Crystal; Space group; Functional; Energy of cohesion [eV atom⁻¹]
UAl4Pd4; I4/m; ML-r2SCAN; 4.71
Sc4LaCu; P4/mmm; ML-r2SCAN; 4.03
RbSc18P12Te9; P-62m; ML-r2SCAN; 4.92
InFeNi6Sb10; P6/mmm; ML-r2SCAN; 3.49
Y4Ti2In2GeO15; P21/c; ML-r2SCAN; 6.34
HfFe4Ni4; P42/nmc; ML-r2SCAN; 4.98
Tc3Pt; Fmmm; ML-r2SCAN; 6.28
Bi8W8O27; P4mm; ML-r2SCAN; 5.56
IrRhSn4; P4/mmm; ML-r2SCAN; 4.62
Ti2Pd5Cu; I4/mmm; ML-r2SCAN; 4.74
Mg2SnGe; Pmmn; ML-r2SCAN; 2.72
Sr3PbSe4; Cmcm; ML-r2SCAN+rVV10; 4.42
BaSrAgZn; F-43m; ML-r2SCAN; 2.20
Rb3Sn2US6; C2/m; ML-r2SCAN+rVV10; 4.09
NaTaSiS5; P-1; ML-r2SCAN; 4.61
Mg7MnHo8Al8O32; C2; ML-r2SCAN; 6.46
SnAu2Si6; C2/m; ML-r2SCAN; 4.15
MgGa2GeN4; I-42m; ML-r2SCAN; 4.46
PbGe3Se4; Pm-3m; ML-r2SCAN+rVV10; 3.49
MgCd2(SbO4)2; P21/c; ML-r2SCAN; 4.15
Fe3Po6Sb5; Fm-3m; ML-r2SCAN; 2.70
Ba2OGa3; Pmm2; ML-r2SCAN; 3.73
Ba5Ca5Ni3P; Pm; ML-r2SCAN; 2.87
La2Cu6Ga3; P-62m; ML-r2SCAN; 3.89